Estimates from a network trained on simulations for real and hypothetical materials:

Formula	Space group	System	Method	Remark	Result
Fe4AlSn	F-43m, no. 216	-	ML-r2SCAN meta-GGA	-	phonon-limited resistivity at 300 K 32 μΩ cm
Zr on amorphous ZrO2	-	-	ML-r2SCAN meta-GGA	a learned potential made the glass; this method failed a lab check	effective work function 3.7 eV
Au2Ga/cadmium sulfide (000-1) interface	-	-	ML-r2SCAN meta-GGA	-	interface energy 0.3 J/m²
orthorhombic BaCu4S3 (010)/tetragonal rubidium tetrafluoroaluminate (001) heterointerface	-	-	ML-r2SCAN+rVV10 with HSE06 band edges	-	valence offset (film less substrate) 5.6 eV
Cu2PH	P6/mmm, no. 191	-	ML-r2SCAN+rVV10	-	predicted band gap 0.0 eV
K3ZnB5O10	P21/c, no. 14	-	ML-r2SCAN meta-GGA	-	static dielectric constant 5.6
RbAgThS3	Cmcm	temperature: 300	ML-r2SCAN+rVV10	-	mean lattice thermal conductivity with one isotope of each element at 300 K by the Boltzmann equation in r2SCAN 1.8 W/(m K)
C7H4AgBrO3	P21/c, no. 14	migration of the H vacancy, ion charge: 1, path: the easiest	ML-HSE06 on a learned potential's paths	-	migration barrier 0.7 eV